Surrogate-model predictions

When P63/mmc Cd(0001) on Fd-3m TiW(100) [bcc (100)] is calculated with estimated r2SCAN+rVV10, the work of separation is 2.3 J/m².
When rhombohedral Zr3O(0001)/hexagonal AgCoO2(0001) is calculated with estimated r2SCAN+rVV10 (remark: this method failed a lab check: work of separation), the work of separation is 2.9 J/m².
When tetragonal PbTiO3(100)/cubic CdF2(110) is calculated with estimated r2SCAN+rVV10, the work of separation is 1.4 J/m².
When P63/mmc MnAs(10-10) on P-3m1 Ag2F(10-10) is calculated with estimated r2SCAN+rVV10, the work of separation is 1.4 J/m².
When orthorhombic Cu2SnTe3(010)/β-W(100) is calculated with estimated r2SCAN+rVV10, the work of separation is 2.5 J/m².
When P63/mmc Co(0001) on P63mc MgTe(10-10) is calculated with estimated r2SCAN+rVV10 (remark: this method failed a lab check: work of separation), the work of separation is 1.1 J/m².
We ran estimated r2SCAN+rVV10 on orthorhombic Nb3B4(001)/hexagonal Mg(10-10) and found that its work of separation is 2.8 J/m².
We ran estimated r2SCAN+rVV10 on P63/mmc Ti2InN(10-10) on P-3m1 CaMg2Bi2(10-11) (remark: this method failed a lab check: work of separation) and found that its work of separation is 0.7 J/m².